Estimates, from a fitted model

# ML-estimated thermal conductivity κ [W/m·K]; ML-estimated highest phonon frequency ω_max [cm⁻¹]
TlDyTe<sub>2</sub> | 0.92 140
Al0.86Ga0.14As | 20.5 380
KTbSe<sub>2</sub> | 2.67 180
Zn(TlTe<sub>2</sub>)<sub>2</sub> (space group I-4, no. 82) | 0.71 180
K2TeSi6O15 | 1.85 1200
KSn0.9Pd0.1Cl3 | 0.58 260
In<sub>1.98</sub>Ir<sub>0.02</sub>S<sub>3.026</sub> | 2.11 360
CuCoS<sub>2</sub> | 7.5 410
Sr<sub>3</sub>SmInS<sub>6</sub> | 0.82 340
Na4LiIO6 | 1.76 670
AlHg<sub>2</sub>Ge<sub>2</sub>Sb<sub>5</sub> | 1.40 310
Ca2Ba7P6O24 | 1.99 1100
B2Te3 | 6.7 810
Si<sub>7</sub>GePd<sub>3</sub> | 15.3 410
Ba<sub>4</sub>Si<sub>3</sub>S<sub>10</sub> | 1.06 600
Zn<sub>0.2</sub>Cu<sub>0.8</sub>RuFeO<sub>4</sub> | 4.40 690
Sr<sub>0.94</sub>Ca<sub>0.06</sub>O (space group Fm-3m, no. 225) | 5.3 330
TbNdZnAgAs<sub>3</sub> | 1.53 220
La<sub>4</sub>CuSi<sub>5</sub>O<sub>17</sub> | 3.02 1100
Mg2Ge0.28Si0.72 | 4.00 280
KBiSiSe<sub>4</sub> | 0.58 450
MoN<sub>2</sub> | 56 960
ScBr<sub>3</sub> | 1.70 280
AsF<sub>3</sub> | 1.29 690